Machine-learning estimates for real and hypothetical materials (not first-principles results).

Formula	Method	Remark	Electron barrier from the first layer into the second layer [eV]
In0.6875Ga0.3125As0.1875P0.8125/In0.25Al0.25Ga0.5As0.25Sb0.75 heterojunction, strained to InP (001)	ML-HSE06+SOC	this method failed a lab check	0.50
In0.1875Ga0.8125As0.9375P0.0625/In0.3125Ga0.6875As0.5P0.5 heterojunction, strained to AlP0.3125Sb0.6875 (110)	ML-HSE06+SOC	this method failed a lab check	0.14
InAs0.9375Sb0.0625/In0.1875Al0.8125As heterojunction, strained to GaAs (001)	ML-HSE06+SOC	this method failed a lab check	0.83
MgSe0.125Te0.875/MgTe heterojunction, strained to InP (001)	ML-HSE06+SOC	this method failed a lab check	0.06
Al0.4375Ga0.5625As0.3125P0.6875/Al0.1875Ga0.8125P on GaAs0.34P0.66(110)	ML-HSE06+SOC	this method failed a lab check	0.13
In0.4375Al0.1875Ga0.375P/In0.75Al0.25As0.375P0.625 heterojunction, strained to In0.875Al0.125As (001)	ML-HSE06+SOC	this method failed a lab check	-0.11
GaSb/In0.1875Al0.8125P heterojunction, strained to GaP (001)	ML-HSE06+SOC	this method failed a lab check	-0.05
MgS/In0.5625Al0.3125Ga0.125P on GaAs(001)	ML-HSE06+SOC	this method failed a lab check	-0.25
In0.625Al0.375As0.6875Sb0.3125/Al0.8125Ga0.1875Sb heterojunction, strained to Cd0.875Mg0.125Se (110)	ML-HSE06+SOC	this method failed a lab check	0.78
Al0.125Ga0.875As0.75P0.25/GaAs0.4375P0.5625 heterojunction, strained to In0.25Ga0.75As (001)	ML-HSE06+SOC	this method failed a lab check	0.04
Zn0.8125Cd0.125Mg0.0625S0.3125Te0.6875/ZnTe on Hg0.25Mg0.75Se(001)	ML-HSE06+SOC	this method failed a lab check	0.61
Al0.375Ga0.625As0.8125Sb0.1875/GaP0.5Sb0.5 heterojunction, strained to AlAs0.8125P0.1875 (110)	ML-HSE06+SOC	this method failed a lab check	-0.04